| formula | symmetry | theory | η_max of an ideal 0.5 μm thick solar cell (direct transitions only) [%] |
|---|---|---|---|
| MnGa2I2Br6 | C2/m, #12 | ML-r2SCAN+U+rVV10 shifted to the HSE06 gap | 0.3 |
| SrBiMnAsO6 | R3 | ML-r2SCAN+U shifted to the HSE06 gap | 1.0 |
| CsAgBaS2 | Cmme | ML-r2SCAN+rVV10 shifted to the HSE06 gap | 2.1 |
| Hf2Ga2Ge2O11 | P41212, #92 | ML-r2SCAN shifted to the HSE06 gap | 0.0 |
| Ag3AuS2 | R-3m, #166 | ML-r2SCAN shifted to the HSE06 gap | 8.0 |
| AsBaO4 | Cmmm, #65 | ML-r2SCAN shifted to the HSE06 gap | 7.6 |
| C4H2N2ZrO5S | P21, #4 | ML-r2SCAN+rVV10 shifted to the HSE06 gap | 0.0 |
| Ba3ZrO5 | P2/c, #13 | ML-r2SCAN shifted to the HSE06 gap | 0.0 |